Approximate values from a learned model for possibly hypothetical materials (not simulated directly)

Mg5Ti2Al5Pd8 [P3, #143] was studied in ML-r2SCAN, where its crystal binding energy relative to isolated atoms equals 4.10 eV/atom.
K2TiSe4 [C2/m] was studied in ML-r2SCAN+rVV10, where its crystal binding energy relative to isolated atoms equals 3.70 eV/atom.
Sr24Pb3SiO32 [Pm-3m, #221] was studied in ML-r2SCAN, where its crystal binding energy relative to isolated atoms equals 5.12 eV/atom.
LaZn [Pm-3m, #221] was studied in ML-r2SCAN, where its crystal binding energy relative to isolated atoms equals 2.98 eV/atom.
Within ML-r2SCAN, Hf2Co13Sn15Ge2Ir [Pmc21, #26] is found to have a crystal binding energy relative to isolated atoms of 4.21 eV/atom.
Within ML-r2SCAN+rVV10, Cu2SnTe2 [C2/c] is found to have a crystal binding energy relative to isolated atoms of 3.40 eV/atom.
Within ML-r2SCAN+rVV10, KBaCaGdTe4 [P2/m] is found to have a crystal binding energy relative to isolated atoms of 4.25 eV/atom.
Within ML-r2SCAN, Fe2LaPdO6 [P21/c, #14] is found to have a crystal binding energy relative to isolated atoms of 5.30 eV/atom.